Surrogate-model predictions

ML-predicted r2SCAN+rVV10 run on ZnAl2O4(110) on a Cu3VSe4(110) substrate finished: W_sep = 1.02 J m⁻²
ML-predicted r2SCAN+rVV10 run on K(110)/B-ended MgB2(10−14) interface (remark: this method has passed no lab check, and failed one on pairs that react) finished: W_sep = 1.01 J m⁻²
ML-predicted r2SCAN+rVV10 run on TaN(10-10) (P-6m2) on a TmNiSb(100) substrate (remark: this method failed a lab check: work of separation) finished: W_sep = 1.92 J m⁻²
ML-predicted r2SCAN+rVV10 run on ScB2(11-20) on a K2PtCl4(201) substrate (remark: this method failed a lab check: work of separation) finished: W_sep = 0.66 J m⁻²
ML-predicted r2SCAN+rVV10 run on NiMnSb(100) on a KDyS2(10-14) substrate (remark: this method failed a lab check: work of separation) finished: W_sep = 1.66 J m⁻²
ML-predicted r2SCAN+rVV10 run on Fe(110) on a TiAl3(101) substrate finished: W_sep = 4.07 J m⁻²
ML-predicted r2SCAN+rVV10 run on Fm-3m Ag(100) on P6/mmm MgB2(10-11) finished: W_sep = 1.98 J m⁻²
ML-predicted r2SCAN+rVV10 run on TaNi2(110) on a Ti2O(10-10) substrate finished: W_sep = 4.81 J m⁻²